{"compound": "Ca₃La₆Sc₇Se₁₇", "space_group": "P2/m", "method": "ML-r²SCAN+rVV10", "free-carrier plasma frequency [eV]": 3.21}
{"compound": "Ag₂In₂OS₃", "space_group": "C2", "method": "ML-DFT (r2SCAN)", "static dielectric constant ε_0": 11.1}
{"compound": "BL CrAgP₂Se₆", "method": "ML-r²SCAN+rVV10", "remark": "this method failed a lab check", "interfacial work of separation [J/m²]": 0.262}
{"compound": "ML ZrNCl contacted by Ta(110)", "method": "ML-r²SCAN+rVV10", "unrelaxed work of separation W_sep [J/m²]": 0.57}
{"compound": "Ho₄O₁₂Zr₃", "space_group": "P1̄", "system": "neutral point defect V_O, O-rich conditions", "method": "ML-DFT (r2SCAN)", "formation energy E_f [eV]": 6.70}
{"compound": "amorphous Fe76Mg17Ti7 oxide", "method": "ML-r²SCAN+rVV10", "remark": "a learned potential made the glass", "E_form [eV per atom]": -2.30}
{"compound": "Ca", "space_group": "P6₃/mmc", "system": "dilute Y solute", "method": "ML-DFT (r2SCAN)", "enthalpy of dissolution of the solute from its elemental form [eV]": 0.56}
{"compound": "C₂₅H₂₈O₄", "space_group": "P1", "system": "(0 1 0) face", "method": "ML-DFT (r2SCAN)", "ionization energy [eV]": 5.09}
{"compound": "melt-quenched amorphous Al–Ge–La–O–N (20.5 at.% Al, 15.3 at.% Ge, 4.4 at.% La, 43 at.% O and 16.7 at.% N)", "method": "ML-hybrid DFT (HSE06)", "remark": "a learned potential made the glass", "predicted bandgap with tail states [eV]": 3.96}
{"compound": "Nb₂O₆V", "space_group": "C2/c", "method": "ML-r²SCAN+U", "E_f [eV per atom]": -2.83}
{"compound": "Ca3W on amorphous Al2O3 with 7 O/nm² between them", "method": "ML-DFT (r2SCAN)", "remark": "a learned potential made the glass", "unrelaxed work of separation [J/m²]": 2.33}
{"compound": "Ag", "space_group": "Fm-3m", "system": "dilute Sn solute", "method": "ML-DFT (r2SCAN)", "enthalpy of dissolution of the solute from its elemental form [eV]": 0.04}